## P-3m1 PtSe2 (0001)/R-3m KErTe2 (10-14)
ML-r²SCAN+rVV10 results
remark: this method failed a lab check
work of separation: 0.3 J/m²

## Cmcm NiB (010)/Cmce KO (111), lattice match 2
ML-r²SCAN+rVV10 results
remark: this method failed a lab check
work of separation: 0.5 J/m²

## I4/mmm Rb2HgO2(001) on Fm-3m ZrO2(111)
ML-r²SCAN+rVV10 results
remark: this method failed a lab check
work of separation: 0.2 J/m²

## Cmcm CaSO4 (010)/R-3m MgB9N (01-15)
ML-r²SCAN+rVV10 results
remark: this method failed a lab check
work of separation: 0.8 J/m²

## Fm-3m NiSi2(111) on P63mc CdSe(10-10)
ML-r²SCAN+rVV10 results
remark: this method failed a lab check
work of separation: 0.7 J/m²

## Fm-3m Ag(111) on Cmcm YGe3(010)
ML-r²SCAN+rVV10 results
remark: this method failed a lab check
work of separation: 2.2 J/m²

## P-3m1 ZrTe2 (0001)/P-3m1 Ag2BaS2 (10-11)
ML-r²SCAN+rVV10 results
remark: this method failed a lab check
work of separation: 0.4 J/m²

## Pm-3m TiTc (110)/Pbca HfO2 (010)
ML-r²SCAN+rVV10 results
remark: this method failed a lab check
work of separation: 2.8 J/m²

## Fm-3m Ar (111)/I-42m Zr3GeO8 (001)
ML-r²SCAN+rVV10 results
remark: this method failed a lab check
work of separation: 0.2 J/m²

## P21/m Pt6Si5 (001)/I41/amd LuVO4 (110)
ML-r²SCAN+rVV10 results
remark: this method failed a lab check
work of separation: 1.2 J/m²

## I41/amd TiO2 (112)/Pmc21 AlInN2 (010) [wurtzite (10-10)], lattice match 3
ML-r²SCAN+rVV10 results
remark: this method failed a lab check
work of separation: 1.3 J/m²

## Pm-3m Ti3AlN (100)/P4/mmm CoPt (101)
ML-r²SCAN+rVV10 results
remark: this method failed a lab check
work of separation: 4.1 J/m²